These calculated values have been blurred a little, so none is exact.

In the approximate r2SCAN meta-GGA description of Zn migration by the vacancy mechanism in Ti (P63/mmc, hcp, on Ti's site, paired with a vacancy of Ti), the migration barrier (within the (0 0 1) plane) is about 0.64 eV.
Our approximate HSE06 hybrid DFT estimate of the migration barrier (within the (0 0 1) plane) for Co migration by the interstitial mechanism in BN (P63/mmc, hexagonal, charge 0, unpaired electrons: 1) is 0.06 eV.
For the migration barrier (in all three dimensions) of S migration by the interstitial mechanism in Ge (Fd-3m, diamond-cubic, charge 0), approximate r2SCAN meta-GGA yields about 2.0 eV.
Density functional theory with approximate r2SCAN meta-GGA puts the migration barrier (within the (1 0 0) plane) for interstitial H (H_i) diffusion in hafnium oxide (P21/c, monoclinic, q = -1) (remark: The r2SCAN search in the smaller supercell gave a path whose top lies 0.5 eV above this path's highest saddle in that same cell) at about 1.49 eV.
[approximate r2SCAN meta-GGA] The migration barrier (along [0 0 1]) for migration of the Ti_Ge–v_Ge pair in germanium dioxide (P42/mnm, rutile, q = -4) is about 3.9 eV.
Going by approximate r2SCAN meta-GGA, the migration barrier (within the (0 0 1) plane) for migration of the Ag_Ta–v_Ta pair in tantalum nitride (P-6m2, WC-type) should be about 3.28 eV.
Result for Au migration by the interstitial mechanism in La2O3 (P-3m1, hexagonal, charge -1) (remark: In r2SCAN a form with the displaced host atom further from the guest, or the host further rearranged, lies up to 0.2 eV below the lowest compact form), approximate HSE06 hybrid DFT level, migration barrier (within the (0 0 1) plane): 0.9 eV.
Using approximate HSE06 hybrid DFT, we find that the migration barrier (in all three dimensions) for interstitial Au (Au_i) diffusion in boron nitride (F-43m, zinc-blende, q = +1) is 4.09 eV.
The migration barrier (along [0 0 1]) that approximate r2SCAN meta-GGA assigns to interstitial Ca (Ca_i) diffusion in germanium dioxide (P3121, α-quartz, q = +2) is 0.27 eV.
